Predictions of a model fitted to DFT for possibly hypothetical materials (not first-principles results).

Bi$_{6}$O$_{8}$Se (R$\bar{3}$, No. 148) by ML-r2SCAN => valence-band density-of-states effective mass 5.2 m0
Ba2ZnBiP (P21/m) by ML-r2SCAN+rVV10 => valence-band density-of-states effective mass 0.338 m0
KAg$_{3}$Zn$_{4}$Cl$_{12}$ (Cmc2$_{1}$, No. 36) by ML-r2SCAN => valence-band density-of-states effective mass 5.6 m0
Li$_{2}$TaCl$_{6}$ (Fm$\bar{3}$m, No. 225) by ML-r2SCAN+rVV10 => valence-band density-of-states effective mass 7.2 m0